Estimated by a model fitted to DFT

compound  space group  system  theory  remark  result
monoclinic HfO2  -  complex of As replacing a Hf atom and Re replacing a Hf atom  surrogate HSE06  shallow levels aren't counted  0/-1 thermodynamic level (from VBM) 4 eV
wurtzite AlN  -  complex of oxygen replacing a nitrogen atom and a Fe_i interstitial  ML-predicted HSE06  -  neutral-state association energy 0.75 eV
theta-Al2O3  C2/m  nearest-neighbor pair of Nb on the Al site and Mo replacing an Al atom  ML-predicted HSE06  -  charge-conserving binding energy for Mo_Al(-1) + Nb_Al(-1) → Mo_Al–Nb_Al(-2) 0.73 eV
beta-Ga2O3  C2/m  S at a site normally held by O as a nearest neighbour of substitutional Sr on the Ga site  estimated HSE06  -  binding energy for S_O(+4) + Sr_Ga(-1) → S_O–Sr_Ga(+3) 2.11 eV
InGaZnO4  P2/m  B on Ga's site next to Y on Ga's site, an ordered alloy  ML-HSE06  -  binding energy (positive if they attract) (B_Ga(0) + Y_Ga(0) → B_Ga–Y_Ga(0)) 0.37 eV
zinc-blende InP  -  1NN complex of Hf occupying one In site with a single H interstitial  ML-predicted HSE06  shallow levels aren't counted  E(+2/0) − E_VBM 0.81 eV
zircon-type HfSiO4  -  Al on Si's site next to Be on Si's site  ML-estimated HSE06  -  binding energy (positive if they attract) (Al_Si(0) + Be_Si(+1) → Al_Si–Be_Si(+1)) 0.92 eV
α-quartz SiO2  P3221  Mg substituting for Si paired with a C interstitial  ML-HSE06  -  fixed-charge binding energy for Mg_Si(-2) + C_i(+1) → Mg_Si–C_i(-1) 3.24 eV
BN  F-43m  F_N substitution next to a V_N vacancy  surrogate HSE06  shallow levels aren't counted  transition level for 0/-1 relative to the VBM 4.69 eV
Ge-I  -  Bi on Ge's site next to a vacancy of Ge  ML-predicted HSE06  -  binding energy of the neutral pair 1.91 eV
litharge-type SnO  -  substitutional Y on the Sn sublattice beside substitutional N on the O sublattice  ML-estimated HSE06  -  charge-conserving binding energy for N_O(-1) + Y_Sn(+1) → N_O–Y_Sn(0) 0.33 eV
zircon, ZrSiO4  -  S-on-O substitution directly beside La occupying one Zr site  ML-estimated HSE06  -  binding energy associated with La_Zr(-1) + S_O(+2) → La_Zr–S_O(+1) 1 eV
zinc-blende BAs  -  Ca on B's site next to Ti on B's site  ML-HSE06  shallow levels aren't counted  ε(+1/0) above the valence band maximum 0.22 eV
CaF2  Fm-3m  S on F's site next to interstitial H  ML-predicted HSE06  shallow levels aren't counted  ε(0/-2) referenced to the valence band edge 7.51 eV
SiC  F-43m  K migration by the vacancy mechanism, 3C, on Si's site, paired with a vacancy of Si, charge -1  estimated HSE06  -  long-range migration barrier 4.54 eV
SiGe, ordered as zinc blende (the real alloy is random)  -  nearest-neighbor pair of Sc substituting for Ge and a Be_Ge substitution  estimated HSE06  -  binding energy of the complex formed via Be_Ge(-2) + Sc_Ge(-1) + h⁺ → Be_Ge–Sc_Ge(-2) -0.04 eV
Si  Fd-3m  Mn migration by the interstitial mechanism, diamond-cubic, charge +3  surrogate r2SCAN  -  migration energy 0.92 eV
bixbyite Y2O3  -  Ag replacing an Y atom next to Sr at an Y site  ML-estimated HSE06  -  binding energy with pair and constituents neutral 0.84 eV
La2O3  P-3m1  interstitial copper diffusion, hexagonal, charge 0  ML-estimated r2SCAN  -  long-range migration barrier 0.66 eV
HfZrO4  Pc  single H interstitial paired with B occupying one Zr site at nearest-neighbour distance, an ordered alloy  ML-HSE06  -  neutral binding energy 5.39 eV
zinc-blende GaSb  -  C at an interstitial site as a nearest neighbour of C occupying one Sb site  estimated HSE06  -  equilibrium binding energy at the valence band's top 1.83 eV
zinc-blende ZnS  -  single S vacancy next to one B atom in place of a host Zn atom  surrogate HSE06  -  energy released by the reaction B_Zn(+1) + v_S(-2) → B_Zn–v_S(-1) 1.53 eV
wurtzite ZnO  -  As-on-Zn substitution and an interstitial Cr atom side by side  ML-predicted HSE06  -  binding energy (Fermi level at mid-gap) -0.18 eV
2H-MoS2  P63/mmc  Ga on Mo's site next to interstitial Ni  ML-predicted HSE06  -  binding energy (positive if they attract) (between neutral defects) 1.54 eV
ceria (CeO2)  Fm-3m  iodine on the oxygen site beside silver at a cerium site  surrogate HSE06  shallow levels aren't counted  transition level above valence band (+2/0) 0.97 eV
m-ZrO2  -  Ba_Zr substitutional defect as a nearest neighbour of one Be atom in place of a host Zr atom  ML-predicted HSE06  -  binding energy (positive if they attract) (Ba_Zr(0) + Be_Zr(-2) → Ba_Zr–Be_Zr(-2)) 2.25 eV
C  Fd-3m  Au on C's site next to Cu on C's site  ML-estimated HSE06  shallow levels aren't counted  CBM-referenced depth of ε(0/-1) 3.27 eV
Si2N2O  Cmc21  W migration by the interstitial mechanism, orthorhombic, charge +1  estimated r2SCAN  -  long-range migration barrier 0.82 eV
wurtzite GaN  -  1NN complex of a single Ca atom replacing Ga with Sc at a site normally held by Ga  surrogate HSE06  -  binding energy with the Fermi level at the valence band's top 0.07 eV
TiC  Fm-3m  vacancy-mediated platinum diffusion, rock-salt, on Ti's site, paired with a vacancy of Ti  estimated r2SCAN  -  migration energy 5.09 eV
periclase (MgO)  -  one In atom in place of a host Mg atom next to P substituting for O  ML-HSE06  shallow levels aren't counted  +4/+2 ionization level above the VBM 0.66 eV
2H-WSe2  -  Mg_W-V_Se pair  surrogate HSE06  shallow levels aren't counted  transition level above valence band (-1/-2) 1.03 eV